Machine-learning estimates, not calculations

1. Fd-3m Lu2Sn2O7(110) on Pnma GdAlO3(001): estimated r2SCAN+rVV10 work of separation 1.5 J/m²
2. Fm-3m Al(111) on I-42d CdSiAs2(110): estimated r2SCAN+rVV10 (remark: this method failed a lab check: work of separation) work of separation 0.95 J/m²
3. film of tetragonal Pd4S(110) on tetragonal YSi2(001): estimated r2SCAN+rVV10 work of separation 4.18 J/m²
4. film of hexagonal LiPd(10-10) on cubic NaCl(100): estimated r2SCAN+rVV10 (remark: this method failed a lab check: work of separation) work of separation 0.54 J/m²